Learned estimates of DFT results for real and hypothetical materials

- tetragonal Ga$_4$GeSb$_2$Se(102) slab (space group I-42m): ML-r2SCAN meta-GGA ionization potential 4.89 eV
- monoclinic K$_2$PbBi$_2$O$_6$(110) slab (space group C2/m): ML-r2SCAN meta-GGA ionization potential 4.44 eV
- tetragonal Tl$_4$TeBr$_2$(100) slab (space group I-42d): ML-r2SCAN+rVV10 ionization potential 4.75 eV
- orthorhombic MgRh$_2$O$_4$(100) slab (space group Pnma): ML-r2SCAN meta-GGA ionization potential 3.81 eV
- tetragonal AgCd$_2$AlS$_4$(102) slab (space group I-42m): ML-r2SCAN+rVV10 ionization potential 6.10 eV
- rhombohedral InSbSe$_3$(0001) slab (space group R-3): ML-r2SCAN meta-GGA ionization potential 5.71 eV
- orthorhombic Tl$_5$In$_5$Se$_6$(001) slab (space group Pnma): ML-r2SCAN+rVV10 ionization potential 4.40 eV
- K5TaO5 (space group C2/c), (10-1) surface: ML-r2SCAN meta-GGA ionization potential 2.75 eV
- NiZn3O4 (space group Cmcm), (110) surface: ML-r2SCAN meta-GGA ionization potential 5.23 eV
- tetragonal Cs$_2$V$_4$O$_9$(101) slab (space group I-42d): ML-r2SCAN+U+rVV10 ionization potential 3.54 eV
- triclinic LaSeO$_4$(311) slab (space group P1): ML-r2SCAN meta-GGA ionization potential 6.65 eV
- tetragonal ThSnO$_4$(001) slab (space group I4$_1$/a): ML-r2SCAN meta-GGA ionization potential 6.88 eV